Calculated results with some random noise added

Compound & System & Functional & Remark & Barrier to migration in the [0 0 1] direction [eV] \\
\hline
polar orthorhombic HfO$_{2}$ & Fe$_{i}$ diffusion, charge state +3, unpaired electrons: 1 & approximate HSE06 & If the spin changes on the way, to 5 unpaired electrons, the barrier in r2SCAN could be as low as 2.20 eV; If the spin changes on the way, to 5 unpaired electrons, the barrier in HSE06 could be as low as 2.04 eV; If the spin changes on the way, to 3 unpaired electrons, the barrier in r2SCAN in the smaller cell could be as low as 2.30 eV & 3.24 \\